Surrogate-model predictions

| crystal | functional | remark | work of separation [J/m²] |
|---|---|---|---|
| P-3m1 Ag2F(10-10) on F-43m CuI(100) | ML-predicted r²SCAN+rVV10 | this method failed a lab check: work of separation | 0.72 |
| Pnma Ru2Si(001) on Pm-3n Cr3Si(100) | ML-predicted r²SCAN+rVV10 | - | 4.42 |
| Ru(10-11) on a ZrIr3(111) substrate | ML-predicted r²SCAN+rVV10 | - | 5.7 |
| Fm-3m Ag(100) on P63/mmc Hf(10-10) | ML-predicted r²SCAN+rVV10 | - | 2.81 |
| HoHg(110) on a HfMo2(100) substrate | ML-predicted r²SCAN+rVV10 | - | 3.2 |
| Mo3Ge(100) on a WSi2(001) substrate | ML-predicted r²SCAN+rVV10 | - | 4 |
| K(100) on a Nb3Si(100) substrate | ML-predicted r²SCAN+rVV10 | - | 0.92 |
| WC(10-10) on an InPO4(112) substrate | ML-predicted r²SCAN+rVV10 | this method failed a lab check: work of separation | 1.23 |